ML estimates for known or invented materials:

Al0.1875Ga0.8125Sb/In0.75Al0.125Ga0.125As0.75Sb0.25 on GaAs(001) was studied in ML-HSE06 + spin-orbit coupling (remark: this method failed a lab check), where its conduction band offset ΔE_c (positive if lower in Al0.1875Ga0.8125Sb) equals -0.45 eV.

InGaSb2(100) [P-4m2] [zincblende (110)] on top of Si(100) [Fd-3m], coincidence cell 3 was studied in ML-r2SCAN+rVV10 with HSE06 band edges, where its valence band offset ΔE_v (positive if lower in Si) equals 0.34 eV.

1L WSi2N4 on a Rh(111) electrode was studied in ML-r2SCAN+rVV10, where its unrelaxed work of separation W_sep equals 0.54 J m-2.

Within an ML model of a dielectric-dependent hybrid + spin-orbit coupling, the NaNb0.75Ta0.25O3/KTaO3 heterojunction, pseudomorphic on Ba0.5Pb0.5TiO3(001) (remark: this method failed a lab check) is found to have a conduction band offset ΔE_c (positive if lower in NaTa0.25Nb0.75O3) of 0.26 eV.

Within ML-DFT-r2SCAN, Ni8Au2C3 in Cmmm is found to have an E_form of 0.12 eV/atom.

YAlIn2 in I-42m was studied in ML-DFT-r2SCAN, where its bulk elastic modulus equals 65 GPa.

magnesium diboride (MgB2) in I4_1/amd, #141 was studied in ML-r2SCAN+rVV10, where its shear modulus equals 122 GPa.

Within ML-DFT-r2SCAN, a-Ge29Si40Sb7Se24 (remark: a learned potential made the glass) is found to have a static dielectric constant of 16.2.

Within an ML model of a dielectric-dependent hybrid + spin-orbit coupling, the β-AlGa0.75In0.25O3/β-Al1.25In0.5Ga0.25O3 heterojunction, pseudomorphic on β-Al0.5Ga1.5O3(−201) (remark: this method failed a lab check) is found to have a conduction band offset ΔE_c (positive if lower in β-AlIn0.25Ga0.75O3) of -0.04 eV.

Within ML-DFT-r2SCAN, Ra2Sr2RuH8 in Pbam, #55 (remark: without LO-TO splitting) is found to have a highest phonon wavenumber at q = 0 (without LO–TO splitting) of 1528 cm^-1.

Within ML-r2SCAN+rVV10, monolayer GaSe on ZrSiSe is found to have an unrelaxed work of separation W_sep of 0.26 J m-2.

Within ML-r2SCAN+rVV10, monolayer SnS2 on Ga(010) is found to have an unrelaxed work of separation W_sep of 5.67 J m-2.

The (211) surface of C9H13N3O3 in P-1 was studied in ML-DFT-r2SCAN, where its VBM depth below vacuum equals 5.64 eV.

Within an ML model of a learned potential, amorphous Sn25As5S70 is found to have a density (d) of 3.24 g/cm³.

amorphous SiO2/HfO2 with a mixed-oxide dipole layer (75% Pa, 25% In) was studied in ML-DFT-r2SCAN (remark: a learned potential made the glass; this method failed a lab check; the HfO2 is largely crystalline), where its gate threshold voltage shift equals -0.175 V.

Within ML-r2SCAN+rVV10 with HSE06 band edges, the Te_{S} defect in BaIn2Te2S2 in P1, #1 (growth conditions giving the lowest defect formation energy) (remark: further charges may be stable) is found to have a defect formation energy at mid-gap of 0.12 eV.

YRh on BP(110) was studied in ML-DFT-r2SCAN, where its interfacial energy per unit area (γ_int) equals 0.46 J m-2.

The O_{Cl} defect in Cs2SrI2Cl2 in I4/mmm, #139 was studied in ML-r2SCAN+rVV10 with HSE06 band edges (remark: further charges may be stable), where its ε(+/0) − E_v equals 1.32 eV.

Within ML-DFT-r2SCAN, Zn3MnVN4 in C2, #5 is found to have an E_form of -0.44 eV/atom.

ordered Cs0.75Rb0.25YFe4As4 in R-3m, #166 was studied in ML-DFT-r2SCAN, where its shear modulus equals 28.6 GPa.

ZrTiZn3Co3Si5 in Cm, #8 was studied in ML-DFT-r2SCAN, where its predicted bandgap equals 0.00 eV.

Within ML-DFT-r2SCAN, RhPt4Ag2 in P4/mmm, #123 is found to have a predicted bandgap of 0.00 eV.

La2Pt4Sn3Ge in P-4m2 was studied in ML-DFT-r2SCAN, where its predicted bandgap equals 0.00 eV.

1L MoSSe (S side down) on a RhTe2 electrode was studied in ML-r2SCAN+rVV10 with HSE06 band edges (remark: this method failed a lab check), where its electron injection barrier equals 0.59 eV.